Crystal, Functional, Remark, CBO (β-Al0.75Ga1.25O3 − β-Al1.25Ga0.75O3) [eV]
"junction between β-(Al0.625Ga0.375)2O3 and β-(Al0.375Ga0.625)2O3, coherently strained to (001)-oriented β-Al0.5Ga1.5O3", an ML model of a dielectric-dependent hybrid+SOC, this method failed a lab check, -0.49